crystal & space group & system & functional & remark & result \\
\hline
amorphous Fe76B17Nb7 & - & - & ML-r²SCAN & a learned potential made the glass & ΔE$_{form}$ 0.05 eV/atom \\
a-GeZnO$_{x}$ (Ge:Zn = 81:19) & - & - & ML-r2SCAN+rVV10 & a learned potential made the glass & Young's modulus of elasticity 52.4 GPa \\
Cs$_{3}$Ac$_{2}$LaMgS$_{7}$ & Cmm2 & - & ML-r²SCAN & - & bulk elastic modulus 33.6 GPa \\
amorphous SiO2/HfO2 with an oxide layer of 50% Sr and 50% Li & - & - & ML-r²SCAN & a learned potential made the glass; this method failed a lab check; the HfO2 is largely crystalline & change in threshold voltage -1.055 V \\
Nb$_{4}$GaB & P4/mcc & (110) facet & an ML model of the study of adsorption in HSE06 (starting from r2SCAN's structures) & - & hydrogen adsorption energy calculated with the HSE06 hybrid functional -1.05 eV \\
P$_{14}$H$_{16}$MnN$_{2}$O$_{6}$ & Aea2 & - & ML-r2SCAN+rVV10 & - & m$_{h}$ 11.9 m_e \\
junction between Pb$_{0.5}$Sr$_{0.5}$HfO$_{3}$ and PbSn$_{0.75}$Zr$_{0.25}$O$_{3}$, strained to SrHf$_{0.5}$Ti$_{0.5}$O$_{3}$ (001) & - & - & an ML model of a dielectric-dependent hybrid with spin–orbit coupling & this method failed a lab check & E$_{c}$(PbZr$_{0.25}$Sn$_{0.75}$O$_{3}$) - E$_{c}$(Sr$_{0.5}$Pb$_{0.5}$HfO$_{3}$) -0.96 eV \\
V$_{6}$Mo$_{13}$N$_{20}$ & P$\bar{3}$ & (10$\bar{1}$1) facet & ML-RPBE & - & DFT (RPBE) adsorption energy for O* -0.93 eV \\
largely disordered Zr$_{3}$Ir/a-Al$_{2}$O$_{3}$ interface & - & - & ML-r²SCAN & a learned potential made the glass; this method failed a lab check & eWF 3.62 eV \\
BaSn3S4 & P-62c & (10-12) surface & ML-r2SCAN+rVV10 & - & surface formation energy 0.48 J m-2 \\
a-Ge–Sb–Te (16 at.% Ge, 30 at.% Sb and 54 at.% Te) & - & - & ML-r2SCAN+rVV10 & a learned potential made the glass & ΔE$_{form}$ 0.04 eV/atom \\
a-Si-Y-Ti-O-N (cation ratio Si:Y:Ti = 49:37:14, N/(N+O) = 0.27) & - & - & ML-r²SCAN & a learned potential made the glass & predicted band gap E$_{g}$ including band-tail states 2.47 eV \\
MnAg2B & R3m & - & ML-r²SCAN & - & E$_{form}$ 0.03 eV/atom \\
Cs$_{2}$Ag$_{2}$PaSe$_{4}$ & C2/m & - & ML-HSE06 & - & predicted band gap 1.97 eV \\
YHf6ZrCo3N3 & P6/mmm & (10-10) surface & ML-r²SCAN & - & vacuum work function 3.56 eV \\
RuO$_{2}$ on top of diamond(110) & - & - & ML-r²SCAN & - & interfacial energy γ 3.04 J m-2 \\